Crystal & Symmetry & System & Method & Ionization potential [eV] \\
\hline
SrZr(PO$_4$)$_2$ (001) & C2/m & from the bulk band edges & ML-HSE06 & 5.74 \\